These calculated values have been blurred a little, so none is exact

A complex of a B atom occupying a Mg site and N on the O site in MgO (Fm-3m) was studied in approximate HSE06, where its binding energy (positive if they attract) (B_Mg(+1) + N_O(-1) → B_Mg–N_O(0)) equals 2.34 eV. Within approximate HSE06, the Sr_Hf-Y_Hf complex in Hf0.5Zr0.5O2 in hafnia's polar orthorhombic form, with Hf and Zr in alternate (001) planes (remark: the host may rearrange around Sr_Hf–Y_Hf(+2); the host may rearrange around Sr_Hf(+2)) is found to have a binding energy (positive if they attract) (Sr_Hf(+2) + Y_Hf(0) → Sr_Hf–Y_Hf(+2)) of -0.21 eV.